V3W–HfO2 interface by ML-r²SCAN (remark: a learned potential made the glass; this method failed a lab check) → effective work function 3.77 eV
crystalline AuMo–HfO2 interface by ML-r²SCAN (remark: a learned potential made the glass; this method failed a lab check) → effective work function 4.38 eV